* BiSc$_{6}$As$_{3}$P$_{2}$ [C2/m, #12]: ML-r2SCAN E$_{form}$ -1.47 eV/atom
* CsBaSeF(102) [P4/nmm, #129]: ML-r2SCAN surface energy 0.27 J/m²
* TiZr$_{2}$O$_{6}$(201) [C2/m, #12]: ML-r²SCAN+U+rVV10 surface energy 1.09 J/m²
* Cd$_{6}$CaBa$_{4}$K$_{8}$H$_{30}$ [Pm, #6]: ML-HSE06 predicted band gap 3.74 eV
* HfZr3O8 [I-42m], interstitial P: an ML model of the study of a defect (r²SCAN, against HSE06's band edges) (remark: further charges may be stable) defect formation enthalpy at mid-gap E$_{F}$ under the growth conditions most favourable to the defect 2.24 eV
* ZnF$_{2}$ (zinc fluoride) [P4$_{2}$/mnm, #136], lithium on the zinc site, defect formation energy minimized over growth conditions: ML-r²SCAN with HSE06 band edges (remark: further charges may be stable) defect formation energy with E$_{F}$ halfway between the VBM and CBM -0.45 eV
* AuAg$_{2}$Pt [C2/m, #12]: ML-r2SCAN bulk modulus K 149 GPa
* a-As$_{30}$Ge$_{20}$Se$_{19}$Te$_{31}$: ML-r2SCAN (remark: a learned potential made the glass) static k value 16.6
* BaSiO$_{3}$(001) [P2$_{1}$2$_{1}$2$_{1}$]/BiCuS$_{2}$(100) [Pnma] heterointerface: ML-r²SCAN+rVV10 with HSE06 band edges VBO (BaSiO$_{3}$ relative to BiCuS$_{2}$) -2.47 eV
* a-SnO$_{2}$-La$_{2}$O$_{3}$-GeO$_{2}$-HfO$_{2}$ (16.7 mol% GeO$_{2}$, 13.3 mol% HfO$_{2}$ and 11.1 mol% La$_{2}$O$_{3}$, balance SnO$_{2}$): ML-r²SCAN+rVV10 (remark: a learned potential made the glass) Young's modulus (Y) 107 GPa
* a-Sr$_{0.76}$Si$_{0.24}$O$_{1.24}$: ML-r2SCAN (remark: a learned potential made the glass) predicted bandgap with tail states 3.45 eV
* ML TiS$_{3}$ supported on Au(111): ML-r²SCAN+rVV10 with HSE06 band edges (remark: this method failed a lab check) electron barrier height 0.28 eV